These calculated values have been blurred a little, so none is exact

Al on Ga's site next to F on N's site in wurtzite GaN (P63mc) was studied in approximate HSE, where its (+2/0) charge transition level above the VBM equals 2.38 eV. Within approximate HSE, V_Zn-mediated In_Zn diffusion in zinc blende ZnS (No. 216) (charge state -1) is found to have a migration barrier for 3D diffusion of 1.64 eV. The fluorine-titanium pair (FC–TiSi) in 4H-carborundum was studied in approximate HSE, where its Eb (energy released on pairing) for F_C[0] + Ti_Si[−1] -> (F_C-Ti_Si)[−1] equals 2.65 eV. Within approximate HSE, the hafnium-oxygen pair (Hf_Si–O_i) in low quartz (silicon(IV) oxide) is found to have a (−1/−2) charge transition level above the VBM of 4.14 eV. A nitrogen-on-oxygen substitution (NO) in hexagonal lanthanum sesquioxide (No. 164) was studied in approximate HSE (remark: the host may rearrange around N_O(+2)), where its (+2/0) charge transition level above the VBM equals 2.04 eV. Diffusion of interstitial magnesium in rutile germanium(IV) oxide (No. 136) (charge state +2) was studied in approximate HSE, where its [0 0 1] migration barrier equals 0.19 eV. Interstitial O next to interstitial O in α-Al2O3 (R-3c) was studied in approximate HSE (remark: O_i–O_i(-4) may not be converged), where its Eb (energy released on pairing) for O_i[−2] + O_i[−2] -> (O_i-O_i)[−4] equals 0.25 eV. Ca on Al's site next to a vacancy of Al in wurtzite AlN (P63mc) was studied in approximate HSE (remark: the host may rearrange around Ca_Al–v_Al(0); Ca_Al–v_Al can rearrange into a lower defect; v_Al can rearrange into a lower defect), where its Eb (energy released on pairing) for neutral pair from neutral constituents equals 1.46 eV. Within approximate HSE, Mn migration by the interstitial mechanism in GaSb (F-43m) (zinc-blende, charge +1, unpaired electrons: 4) is found to have a migration barrier for 3D diffusion of 0.47 eV. Within approximate HSE, the arsenic-platinum pair (AsSi–PtSi) in diamond cubic elemental silicon is found to have an Eb (energy released on pairing) for As_Si[+1] + Pt_Si[0] -> (As_Si-Pt_Si)[+1] of 1.06 eV. Within approximate HSE, Mg on Ga's site next to S on As's site in zinc-blende GaAs (F-43m) is found to have an Eb (energy released on pairing) for neutral pair from neutral constituents of 1.87 eV. Within approximate HSE, the sulfur-sulfur pair (SC–SC) in diamond (carbon) is found to have an Eb (energy released on pairing) for EF at midgap of 0.27 eV. The fluorine-nitrogen pair (FO–NO) in cubic yttrium sesquioxide was studied in approximate HSE, where its Eb (energy released on pairing) for F_O[−1] + N_O[−1] -> (F_O-N_O)[−2] equals -0.73 eV. C on O's site next to W on Hf's site in monoclinic HfO2 (P21/c) was studied in approximate HSE (remark: some electrons of C_O–W_Hf(-4) may be the host's own; C_O–W_Hf can rearrange into a lower defect), where its (−3/−4) charge transition level above the VBM equals 5.58 eV. Within approximate r²SCAN, diffusion of interstitial palladium in orthorhombic yttrium(III) fluoride (No. 62) (charge state 0) is found to have a [0 1 0] migration barrier of 0.62 eV. The aluminum-germanium pair (AlGa–GeGa) in monoclinic gallium sesquioxide was studied in approximate HSE, where its Eb (energy released on pairing) for EF at the CBM equals -0.48 eV. An oxygen divacancy (VO–VO) in rutile titanium(IV) oxide (No. 136) was studied in approximate HSE (remark: sensitive to the host's soft mode), where its Eb (energy released on pairing) for neutral pair from neutral constituents equals -0.59 eV. A nitrogen–silicon divacancy (VN–VSi) in beta-trisilicon tetranitride was studied in approximate HSE, where its (+2/+1) charge transition level below the CBM equals 5.36 eV. The carbon-carbon pair (CB–CB) in c-boron nitride was studied in approximate HSE, where its Eb (energy released on pairing) for EF at the VBM equals -0.68 eV. Within approximate HSE, the scandium-scandium pair (ScTi–ScTi) in tetragonal strontium titanium trioxide (No. 140) (remark: sensitive to the host's soft mode; the perfect host can distort, which the reference lacks) is found to have an Eb (energy released on pairing) for Sc_Ti[−1] + Sc_Ti[−1] -> (Sc_Ti-Sc_Ti)[−2] of -0.13 eV. The hafnium-hafnium pair (HfIn–HfIn) in cubic diindium trioxide was studied in approximate HSE, where its Eb (energy released on pairing) for EF at midgap equals -0.21 eV. Diffusion of interstitial ruthenium in zircon-type ZrSiO4 (No. 141) (charge state +1, unpaired electrons: 1) was studied in approximate HSE (remark: If the spin changes on the way, to 3 unpaired electrons, the barrier in r2SCAN could be as low as 1.00 eV; If the spin changes on the way, to 3 unpaired electrons, the barrier in HSE06 could be as low as 1.02 eV), where its Em (along [0 0 1] and possibly other directions) equals 1.09 eV. Within approximate HSE, Sb on Sn's site next to Ta on Sn's site in rutile SnO2 (P42/mnm) (remark: at or just beyond a band edge in HSE06) is found to have a (+2/0) charge transition level above the VBM of 3.23 eV. Within approximate HSE, the silicon-vacancy pair (SiGa–VGa) in 3C-gallium monophosphide (remark: Si_Ga–v_Ga can rearrange into a lower defect; v_Ga can rearrange into a lower defect) is found to have an Eb (energy released on pairing) for Si_Ga[+1] + V_Ga[−2] -> (Si_Ga-V_Ga)[−1] of 0.69 eV. Within approximate HSE, the aluminum-silicon pair (AlSi–SiHf) in zircon-type hafnium(IV) silicate (remark: Al_Si–Si_Hf can rearrange into a lower defect) is found to have a (0/−1) charge transition level above the VBM of 0.79 eV. Within approximate r²SCAN, Ta migration by the interstitial mechanism in WSe2 (P63/mmc) (bulk 2H, charge 0, unpaired electrons: 5) (remark: If the spin changes on the way, to 1 unpaired electrons, the barrier in r2SCAN could be as low as 1.43 eV; If the spin changes on the way, to 3 unpaired electrons, the barrier in r2SCAN in the smaller cell could be as low as 1.36 eV) is found to have an Em in the (0 0 1) plane of 2.08 eV. Within approximate HSE, diffusion of interstitial cobalt in wurtzite zinc monoxide (No. 186) (charge state +2, unpaired electrons: 3) is found to have an Em in the (0 0 1) plane of 0.86 eV. Within approximate HSE, Sn migration by the vacancy mechanism in AlAs (F-43m) (zinc-blende, on Al's site, paired with a vacancy of Al, charge -2) is found to have a migration barrier for 3D diffusion of 2.24 eV. Within approximate r²SCAN, diffusion of interstitial molybdenum in rhombohedral lithium metatantalate (No. 161) (charge state +2, unpaired electrons: 2) is found to have a migration barrier for 3D diffusion of 2.42 eV. Zr migration by the interstitial mechanism in SnO (P4/nmm) (tetragonal, charge +2) was studied in approximate HSE (remark: In r2SCAN a form with the displaced host atom further from the guest, or the host further rearranged, lies up to 0.6 eV below the lowest compact form; The lowest form's or the saddle's largest moves, in the smaller cell and then in HSE06, add up to over 0.8 Å, so HSE06's value is less sure), where its Em in the (0 0 1) plane equals 2.06 eV.